Machine-learning estimates for materials that may not exist (not first-principles results)

monoclinic Sn2Hg2Sr (space group C2/m) by ML-PBEsol => room-temperature resistivity 45.2 μΩ·cm
La2(SO4)3 (space group C2/c), at 300 K by ML-r2SCAN => isotopically pure lattice thermal conductivity 1.14 W/m·K
hexagonal Sc3BO6 (space group P63) by ML-r2SCAN => r2SCAN high-frequency relative permittivity 4.18
Cs3Tb2Br9 (space group R-3c), (01-12) surface by ML-r²SCAN+rVV10 => specific surface energy 0.20 J/m^2
amorphous Mo63Al22Si15 oxide by ML-r²SCAN with HSE06's shift (remark: a learned potential made the glass; this method failed a lab check) => estimated Tauc bandgap E_g 4.13 eV
In0.6875Al0.0625Ga0.25As/AlAs0.4375Sb0.5625 heterostructure on InAs(001) by ML-HSE06 + SOC (remark: this method failed a lab check) => conduction band offset (AlAs0.4375Sb0.5625 relative to In0.6875Al0.0625Ga0.25As) 1.01 eV
rhombohedral Ca3Te2Cl2 (space group R-3m) by ML-r²SCAN+rVV10 => estimated VBM–CBM gap 2.52 eV
orthorhombic SnZn4O5 (space group Pmn21), Al on the Sn site, under the most favorable growth conditions for the defect by ML-r²SCAN with HSE06 band edges (remark: further charges may be stable) => formation energy (E_F = E_g/2) 1.43 eV